Surrogate-model predictions

ScPd$_{3}$(110) grown on Sr(10$\bar{1}$1) by ML-predicted r2SCAN+rVV10 -> work of separation (WoS) 2.7 J/m2
Cs(110) grown on InBO$_{3}$(10$\bar{1}$1) by ML-predicted r2SCAN+rVV10 (remark: this method failed a lab check: work of separation) -> work of separation (WoS) 1.4 J/m2
TiAl(110) grown on Al$_{5}$C$_{3}$N(0001) by ML-predicted r2SCAN+rVV10 (remark: this method failed a lab check: work of separation) -> work of separation (WoS) 1.7 J/m2
SrNbO$_{3}$(101) grown on Cu$_{3}$NbSe$_{4}$(100) by ML-predicted r2SCAN+rVV10 (remark: this method failed a lab check: work of separation) -> work of separation (WoS) 1.6 J/m2
ZrAl$_{3}$(001) grown on CoGe(001) by ML-predicted r2SCAN+rVV10 -> work of separation (WoS) 4 J/m2
I4/mmm NbPd3(112) on Pm-3n Nb3Te(110) by ML-predicted r2SCAN+rVV10 -> work of separation (WoS) 4.4 J/m2
NiSi$_{2}$(110) grown on TiRu(111) by ML-predicted r2SCAN+rVV10 -> work of separation (WoS) 4.4 J/m2
Nb$_{3}$Au(111) grown on Pt$_{6}$Si$_{5}$(001) by ML-predicted r2SCAN+rVV10 -> work of separation (WoS) 3.9 J/m2
HfGeO$_{4}$(112) (scheelite type) covered by Mo(110) by ML-predicted r2SCAN+rVV10 (remark: this method failed a lab check: a work of adhesion's change between two substrates) -> interfacial cleavage energy 2.8 J/m2
F-43m CdTe(110) on F-43m BN(100) by ML-predicted r2SCAN+rVV10 -> work of separation (WoS) 0.6 J/m2
Hf$_{5}$Ge$_{3}$(10$\bar{1}$0) grown on Cr$_{5}$B$_{3}$(101) by ML-predicted r2SCAN+rVV10 -> work of separation (WoS) 4.7 J/m2
MgH$_{2}$(110) grown on Cs$_{2}$HgO$_{2}$(001) by ML-predicted r2SCAN+rVV10 -> work of separation (WoS) 0.3 J/m2
GeS(001) grown on KBiS$_{2}$(11$\bar{2}$0) by ML-predicted r2SCAN+rVV10 -> work of separation (WoS) 0.3 J/m2
NdAlO$_{3}$(11$\bar{2}$0) grown on BiAlO$_{3}$(11$\bar{2}$0) by ML-predicted r2SCAN+rVV10 -> work of separation (WoS) 3.2 J/m2
Fm-3m Co2MnSi(110) on P4/nmm SnO(001) by ML-predicted r2SCAN+rVV10 (remark: this method failed a lab check: work of separation) -> work of separation (WoS) 1.4 J/m2
Fm-3m GeTe(100) on I4mm Pb2ZrTiO6(110) [perovskite (100)] by ML-predicted r2SCAN+rVV10 -> work of separation (WoS) 0.7 J/m2
TiW(110) [bcc (110)] grown on NbRh$_{3}$(110) by ML-predicted r2SCAN+rVV10 -> work of separation (WoS) 5.2 J/m2
W$_{2}$C(101) grown on Tb(0001) by ML-predicted r2SCAN+rVV10 -> work of separation (WoS) 4.4 J/m2
Cu$_{2}$CdSiTe$_{4}$(110) grown on LaYO$_{3}$(001) by ML-predicted r2SCAN+rVV10 -> work of separation (WoS) 0.9 J/m2
Rb$_{2}$Se(111) grown on Si$_{2}$N$_{2}$O(010) by ML-predicted r2SCAN+rVV10 -> work of separation (WoS) 0.9 J/m2
MgAl$_{2}$O$_{4}$(110) grown on Rb$_{2}$O(110) by ML-predicted r2SCAN+rVV10 -> work of separation (WoS) 1.2 J/m2
Co$_{2}$Si(001) grown on LaZn(111) by ML-predicted r2SCAN+rVV10 -> work of separation (WoS) 3.1 J/m2
MoSe$_{2}$(0001) grown on CrN(100) by ML-predicted r2SCAN+rVV10 -> work of separation (WoS) 0.7 J/m2
F-43m GaSb(100) on Cmce Ba2PdF6(100) by ML-predicted r2SCAN+rVV10 -> work of separation (WoS) 0.9 J/m2